These calculated values have been blurred a little, so none is exact

crystal, system, method, binding energy for La_Hf(0) + Nb_Hf(+1) → La_Hf–Nb_Hf(+1) [eV]
monoclinic HfO2, Nb occupying one Hf site and La at a site normally held by Hf side by side, approximate HSE06, 0.26